Calculated results with some random noise added

Formula & Symmetry & System & Theory & Remark & Result \\
\hline
wurtzite GaN & - & Cd on Ga's site next to Fe on Ga's site & approximate HSE06 & - & binding energy (positive if they attract) (Cd_Ga(-1) + Fe_Ga(0) → Cd_Ga–Fe_Ga(-1)) -0.4 eV \\
Hf0.5Zr0.5O2 in hafnia's polar orthorhombic form, with Hf and Zr in alternate (001) planes & - & N on O's site next to Ta on Hf's site & approximate HSE06 & some electrons of N_O–Ta_Hf(-5) may be the host's own; N_O–Ta_Hf(-5) may not be converged; some electrons of Ta_Hf(-4) may be the host's own & pair binding energy for a Fermi level at the conduction band's bottom -0.36 eV \\
rhombohedral LaAlO3 & - & N substituting for O and H at an interstitial site side by side & approximate HSE06 & - & binding energy (Fermi level at mid-gap) 1.58 eV \\
4H-SiC & - & magnesium atom occupying a silicon site beside fluorine replacing a carbon atom & approximate HSE06 & - & binding energy (positive if they attract) (Fermi level at the conduction band's bottom) 2.29 eV \\
monoclinic HfO2 & - & nearest-neighbour pair of a single O vacancy and the Ba_Hf substitutional defect & approximate HSE06 & - & binding energy (positive if they attract) (Ba_Hf(-2) + v_O(-1) → Ba_Hf–v_O(-3)) 0.46 eV \\
silicon & - & Ge_Si-Cl_i complex & approximate HSE06 & - & binding energy of the 0 complex 0.42 eV \\
wurtzite AlN & - & Mg_Al-Sc_Al pair & approximate HSE06 & - & binding energy for E_F pinned at the conduction band's bottom -0.15 eV \\
cubic Y2O3 & Ia-3 & complex of zirconium in place of one yttrium atom and an extra, interstitial hydrogen atom & approximate HSE06 & - & association energy for Zr_Y(+1) + H_i(-1) → Zr_Y–H_i(0) 0.16 eV \\
zinc-blende GaAs & - & O substituting for As and In on the Ga sublattice side by side & approximate HSE06 & the host may rearrange around O_As(-1) & complex binding energy with E_F at the conduction band's bottom 0.75 eV \\
diamond & - & nearest-neighbour configuration of substitutional As on the C site and the C interstitial & approximate HSE06 & - & binding energy (positive if they attract) (As_C(0) + C_i(-1) → As_C–C_i(-1)) 5.03 eV \\
A-La2O3 & - & F_O-V_La pair & approximate HSE06 & the host may rearrange around F_O–v_La(+1); F_O–v_La can rearrange into a lower defect; the host may rearrange around v_La(0) & defect-pair binding energy for F_O(+1) + v_La(0) → F_O–v_La(+1) 0.31 eV \\
quartz-type GeO2 & - & nearest-neighbor pair of a missing O atom and substitutional Si on the Ge sublattice & approximate HSE06 & Si_Ge–v_O(+2) may not be converged & binding energy at E_F = mid-gap -0.63 eV \\